Estimates, from a fitted model

For each compound: ML-estimated energy gap [eV]; ML-estimated volume per atom [Å³]
Na7ScGe6S17 = 2.8 23.7
Sr2Ag3Bi3Br16 = 2.6 31.9
Ca2TbWO6 = 2.0 12.97
YOBr0.49Cl0.51 (P4/nmm, no. 129) = 5.8 18.68
La3CdAlTe7 = 1.5 32.7
Li3NbTe4 = 1.8 32.2
GdWHO5 (P2_1/c, no. 14) = 4.1 11.93
Na4PtP2S8 (P-1, no. 2) = 2.0 22.4